Within ML-r2SCAN, a Zr<sub>5</sub>Pb<sub>3</sub>/InGaAs<sub>2</sub>(001) stack is found to have a γ<sub>int</sub> of -0.59 J m⁻².
Bi(0001) on LaAlO3(11−20) (rhombohedral perovskite structure) was studied in ML-r2SCAN+rVV10 with HSE06 band edges, where its n-type Schottky barrier height equals 1.85 eV.
Within ML-r2SCAN+rVV10, ordered Rb<sub>0.5</sub>K<sub>0.5</sub>Cl [R-3m, no. 166] is found to have an estimated band gap of 5.67 eV.
Within ML-r2SCAN, amorphous Si68Sr32 oxynitride with 35% N (remark: a learned potential made the glass) is found to have a formation energy of -2.37 eV atom⁻¹.
Within ML-r2SCAN+rVV10, BaPTe<sub>3</sub> [P2<sub>1</sub>/c, no. 14] (remark: without LO-TO splitting) is found to have a highest optical phonon frequency at Γ of 399 cm-1.
an a-Sc<sub>0.8</sub>Y<sub>0.2</sub>O<sub>1.5</sub>/single-layer WSe<sub>2</sub> stack was studied in ML-r2SCAN with hybrid band edges (remark: a learned potential made the glass; this method failed a lab check), where its conduction band offset (Sc<sub>0.8</sub>Y<sub>0.2</sub>O<sub>1.5</sub> relative to WSe<sub>2</sub>) equals 2.28 eV.
the GaAs<sub>1−x</sub>P<sub>x</sub> (x = 0.125)/In<sub>x</sub>Ga<sub>1−x</sub>As (x = 0.25) interface, (001) orientation, at the in-plane lattice constant of GaAs was studied in ML-HSE06 + SOC (remark: this method failed a lab check), where its ΔE<sub>v</sub> (GaAs<sub>0.875</sub>P<sub>0.125</sub> relative to In<sub>0.25</sub>Ga<sub>0.75</sub>As) equals -0.15 eV.
C<sub>10</sub>K<sub>8</sub>HfAs<sub>2</sub>O<sub>6</sub>V<sub>2</sub> [P-1, no. 2] was studied in ML-r2SCAN+rVV10, where its average electron effective mass equals 5.6 m0.